- MgZrTiO5 (P212121): ML-r²SCAN and HSE06 static dielectric constant ε0 22.2
- BaRh2O4 (Pmmn): ML-r2SCAN meta-GGA predicted band gap 1.52 eV